Estimates from a network trained on simulations for possibly hypothetical materials (not simulated directly):

[ML-r2SCAN+rVV10 shifted to the HSE06 gap] C8H20BiCuI5N (P-1, No. 2): photon energy at which the direct absorption coefficient reaches 1 μm⁻¹ = 3.03 eV
[ML-r2SCAN+rVV10 shifted to the HSE06 gap] C16H8F8Br4S2 (P-1, No. 2): photon energy at which the direct absorption coefficient reaches 1 μm⁻¹ = 4.37 eV
[ML-r2SCAN shifted to the HSE06 gap] K2GdTaWO8 (P-1, No. 2): photon energy at which the direct absorption coefficient reaches 1 μm⁻¹ = 5.06 eV
[ML-r2SCAN shifted to the HSE06 gap] PrAcAl2O6 (R32, No. 155): photon energy at which the direct absorption coefficient reaches 1 μm⁻¹ = 6.13 eV
[ML-r2SCAN+rVV10 shifted to the HSE06 gap] C6H10CoN8O6 (P-1): photon energy at which the direct absorption coefficient reaches 1 μm⁻¹ = 4.27 eV
[ML-r2SCAN+U shifted to the HSE06 gap] TlAgMgF6 (P-31c, No. 163): photon energy at which the direct absorption coefficient reaches 1 μm⁻¹ = 2.69 eV
[ML-r2SCAN+rVV10 shifted to the HSE06 gap] Tl4TiSe4 (C2/m): photon energy at which the direct absorption coefficient reaches 1 μm⁻¹ = 2.10 eV
[ML-r2SCAN shifted to the HSE06 gap] Ba4SrGa4Ge6O20 (P-31m): photon energy at which the direct absorption coefficient reaches 1 μm⁻¹ = 4.45 eV